# Surrogate-model predictions for known or invented materials

Compound, Symmetry, System, Functional, 90% thermal conductivity accumulation frequency [cm^-1]
SrBa3As2O9, "P-1, triclinic", 300 K, ML-r2SCAN, 243
CrAlS3, "Pnma, orthorhombic", 300 K, ML-r2SCAN, 156
Pd2CaF6, "P41212, tetragonal", 300 K, ML-r2SCAN+U, 122
TlFe3B4O12, "R32, rhombohedral", 300 K, ML-r2SCAN+U, 228
Y3NS3, Pnma, at 300 K, ML-r2SCAN, 164
Zr2V4Cu2PbO18, C2/c, at 300 K, ML-r2SCAN+U, 282
La3BeGeCl7, R-3m, at 300 K, ML-r2SCAN+rVV10, 82
NiRa2TeO6, "P-1, triclinic", 300 K, ML-r2SCAN, 213
K2LiPS4, R-3m, at 300 K, ML-r2SCAN, 172
TiCrLiS4, "I212121, orthorhombic", 300 K, ML-r2SCAN, 130
CoNa2F5, "C2/c, monoclinic", 300 K, ML-r2SCAN+U, 297
PaAgTlSe3, "Cmcm, orthorhombic", 300 K, ML-r2SCAN+rVV10, 121
Fe2Al4O9, "P-3c1, trigonal", 300 K, ML-r2SCAN+U, 250
Zr5Na4O12, "P4/mmm, tetragonal", 300 K, ML-r2SCAN, 371
LiInS2, C2/m, at 300 K, ML-r2SCAN+rVV10, 153
PdLa2RaO5, "P4/mbm, tetragonal", 300 K, ML-r2SCAN, 283